Predictions of a model fitted to DFT for real and hypothetical materials (not calculations).

ML-DFT (r2SCAN) run on SrCaAg2Sb2 (space group P-3m1) finished: IR intensity of the most intense mode = 598 km/mol